Properties predicted by machine learning for real and hypothetical materials (not calculations):

| Crystal | Theory | Remark | Electron barrier [eV] |
|---|---|---|---|
| LaGe on CdS(000-1) | ML-r2SCAN with HSE06 band edges | this method failed a lab check | -0.04 |
| ScGe on ZnO(10-10) | ML-r2SCAN with HSE06 band edges | this method failed a lab check | -0.30 |
| interface between Ti₃Sb and O-terminated diamond(111) | ML-r2SCAN with HSE06 band edges | this method failed a lab check | 3.21 |
| interface between MgLa and SiGe(110) | ML-r2SCAN with HSE06 band edges | this method failed a lab check | 0.67 |
| interface between Eu and H-terminated diamond(110) | ML-r2SCAN with HSE06 band edges | this method failed a lab check | 3.79 |
| interface between Ti₃Pd₅ and ZnS(001) | ML-r2SCAN with HSE06 band edges | this method failed a lab check | 1.11 |
| interface between NbNi₃ and GaAs(110) | ML-r2SCAN with HSE06 band edges | this method failed a lab check | 0.55 |
| interface between TiPdGe and InP(100) | ML-r2SCAN with HSE06 band edges | this method failed a lab check | 0.34 |
| interface between Ta₃B₄ and ZnSe(110) | ML-r2SCAN with HSE06 band edges | this method failed a lab check | 0.78 |
| interface between La₃Sn₇ and 4H-SiC(0001) | ML-r2SCAN with HSE06 band edges | this method failed a lab check | 1.29 |
| interface between Au₃Cu and Ga₂AsSb(110) | ML-r2SCAN with HSE06 band edges | this method failed a lab check | 0.25 |
| W5Si3 on Si(111), with segregated In | ML-r2SCAN with HSE06 band edges | this method failed a lab check | 0.55 |
| interface between ScH₂ and AlGaN₂(0001̄) | ML-r2SCAN with HSE06 band edges | this method failed a lab check | 1.39 |
| SrGe on 4H-SiC(000-1) | ML-r2SCAN with HSE06 band edges | this method failed a lab check | 2.51 |
| interface between YIr and 3C-SiC(110) | ML-r2SCAN with HSE06 band edges | this method failed a lab check | 0.59 |
| interface between Nb₃Pb and BAs(110) | ML-r2SCAN with HSE06 band edges | this method failed a lab check | 1.40 |
| interface between HfRh₃ and β-Ga₂O₃(100) | ML-r2SCAN with HSE06 band edges | this method failed a lab check | 0.36 |
| interface between ScCo₂ and InGaP₂(001) | ML-r2SCAN with HSE06 band edges | this method failed a lab check | 0.56 |
| interface between PtBi₂ and AlN(0001) | ML-r2SCAN with HSE06 band edges | this method failed a lab check | 2.53 |
| interface between Ni₂In₃ and Ge(110) | ML-r2SCAN with HSE06 band edges | this method failed a lab check | 0.61 |
| interface between Cu₂As and AlN(0001̄) | ML-r2SCAN with HSE06 band edges | this method failed a lab check | 3.58 |
| Hf2Pd on CdSe(000-1) | ML-r2SCAN with HSE06 band edges | this method failed a lab check | 0.01 |
| interface between PdCoO₂ and Si(111), with Sn segregation | ML-r2SCAN with HSE06 band edges | this method failed a lab check | 0.24 |
| ZrGe on β-Ga2O3(100) | ML-r2SCAN with HSE06 band edges | this method failed a lab check | 0.16 |
| ScNi on diamond(111) | ML-r2SCAN with HSE06 band edges | this method failed a lab check | 4.06 |
| La2Sn5 on AlN(0001) | ML-r2SCAN with HSE06 band edges | this method failed a lab check | 2.27 |
| interface between TaV₂ and Si(100), with Zn segregation | ML-r2SCAN with HSE06 band edges | this method failed a lab check | 0.48 |
| interface between V₃Ge and GaN(0001) | ML-r2SCAN with HSE06 band edges | this method failed a lab check | 0.50 |
| interface between Ni₄B₃ and AlGaSb₂(001) | ML-r2SCAN with HSE06 band edges | this method failed a lab check | 0.47 |
| interface between Ta₃Au and AlSb(001) | ML-r2SCAN with HSE06 band edges | this method failed a lab check | 1.00 |
| interface between Pd₅In₃ and InAlAs₂(001) | ML-r2SCAN with HSE06 band edges | this method failed a lab check | 0.64 |
| Hf2Ga3 on 4H-SiC(000-1) | ML-r2SCAN with HSE06 band edges | this method failed a lab check | 1.34 |